Properties predicted by machine learning for known or invented materials (not first-principles results):

With ML-r2SCAN+rVV10, we obtain for amorphous Si23Sb26Se34Te17 (remark: a learned potential made the glass) a Young's modulus of 19 GPa.
With ML-DFT-r2SCAN, we obtain for amorphous Co58Ni12P19B11 (remark: a learned potential made the glass; the modulus is about 15% above a fully relaxed glass's) a Young's modulus of 163 GPa.
With ML-r2SCAN+rVV10, we obtain for amorphous La45Zr41Ti14 oxide (remark: a learned potential made the glass) a Young's modulus of 103 GPa.
With ML-r2SCAN+rVV10, we obtain for a-Si0.51Te0.49 (remark: a learned potential made the glass) a Young's modulus of 29 GPa.